Estimated by a model fitted to DFT

C49 zirconium disilicide (010)/cubic perovskite potassium magnesium hydride (100); ML-estimated r2SCAN+rVV10 (remark: this method failed a lab check: work of separation); work of interfacial separation: 0.7 J m⁻²
body-centered cubic tantalum(100)/rhombohedral barium hexafluorotitanate (11-20); ML-estimated r2SCAN+rVV10 (remark: this method failed a lab check: work of separation); work of interfacial separation: 1.18 J m⁻²
cubic carbon(111)/β-BiF3(010); ML-estimated r2SCAN+rVV10; work of interfacial separation: 0.91 J m⁻²
monoclinic Sr2Ru3O10(100)/4H silicon carbide (11-20); ML-estimated r2SCAN+rVV10 (remark: this method failed a lab check: work of separation); work of interfacial separation: 1.47 J m⁻²
TiAl3-type NbGa3(001)/MgCu2-type ZrW2(100); ML-estimated r2SCAN+rVV10; work of interfacial separation: 4.55 J m⁻²
tetragonal iron platinum (001)/cubic copper niobium sulfide (100); ML-estimated r2SCAN+rVV10 (remark: this method failed a lab check: work of separation); work of interfacial separation: 2.44 J m⁻²
P-3m1 Ta2C(01-11) on Ibam Ti6Ge5(010); ML-estimated r2SCAN+rVV10; work of interfacial separation: 3.11 J m⁻²
B2 YbIn(111)/zinc-blende boron nitride (111)B; ML-estimated r2SCAN+rVV10 (remark: this method failed a lab check: work of separation); work of interfacial separation: 2.41 J m⁻²
hexagonal molybdenum monocarbide (10-10)/stannite-type Cu2CdSnTe4(001); ML-estimated r2SCAN+rVV10 (remark: this method failed a lab check: work of separation); work of interfacial separation: 1.26 J m⁻²
face-centered cubic aluminum(110)/cubic sodium chloride (100); ML-estimated r2SCAN+rVV10 (remark: this method failed a lab check: work of separation); work of interfacial separation: 0.25 J m⁻²
tetragonal tetrapalladium sulfide (001)/orthorhombic SrGd2O4(001); ML-estimated r2SCAN+rVV10 (remark: this method failed a lab check: work of separation); work of interfacial separation: 1.47 J m⁻²
Pm-3m TbMg(100) on Fd-3m MgIn2S4(100); ML-estimated r2SCAN+rVV10 (remark: this method failed a lab check: work of separation); work of interfacial separation: 3.53 J m⁻²
Pm-3m SrHg(110) on R-3m RbHoS2(0001); ML-estimated r2SCAN+rVV10 (remark: this method failed a lab check: work of separation); work of interfacial separation: 0.29 J m⁻²
P63/mmc Ti2AlN(0001) on I4/mmm Pt2Si(101); ML-estimated r2SCAN+rVV10; work of interfacial separation: 4.39 J m⁻²
P-3m1 Ti2O(01-11) on Fd-3m Co3O4(100); ML-estimated r2SCAN+rVV10 (remark: this method failed a lab check: work of separation); work of interfacial separation: 5.34 J m⁻²
vanadium(110) on an aluminum fluoride (10−10) substrate; ML-estimated r2SCAN+rVV10 (remark: this method failed a lab check: a work of adhesion's change between two substrates); work of separation (WoS): 1.41 J m⁻²
L12-ordered CuAu3(110)/tetragonal InGaAs2(100) [zincblende (110)]; ML-estimated r2SCAN+rVV10 (remark: this method failed a lab check: work of separation); work of interfacial separation: 1.7 J m⁻²
tetragonal CuMnAs(100)/cubic TiIr3(100); ML-estimated r2SCAN+rVV10; work of interfacial separation: 4.12 J m⁻²
tetragonal pentatantalum trisilicide (110)/hexagonal neodymium(0001); ML-estimated r2SCAN+rVV10; work of interfacial separation: 3.12 J m⁻²
Pm-3m LaPb3(100) on Fm-3m NiSi2(110); ML-estimated r2SCAN+rVV10; work of interfacial separation: 1.76 J m⁻²
FeB-type titanium monoboride (101)/P-AuBr(001); ML-estimated r2SCAN+rVV10 (remark: this method failed a lab check: work of separation); work of interfacial separation: 2.62 J m⁻²
orthorhombic Cu2SnTe3(101)/cubic cesium tellurium bromide (111); ML-estimated r2SCAN+rVV10 (remark: this method failed a lab check: work of separation); work of interfacial separation: 0.26 J m⁻²
full-Heusler Co2MnGe(100)/body-centered cubic niobium(111); ML-estimated r2SCAN+rVV10; work of interfacial separation: 4.84 J m⁻²
Pm-3n V3Sb(100) on Pnma Ni2Ge(001); ML-estimated r2SCAN+rVV10; work of interfacial separation: 4.17 J m⁻²